{"formula": "Na2MgPbP2O12W", "sg": "Cc, #9", "xc": "ML-PBE0", "static relative permittivity": 13.2}
{"formula": "AlCoLa2O6", "sg": "R-3, #148", "xc": "ML-r²SCAN+U", "static relative permittivity": 22.6}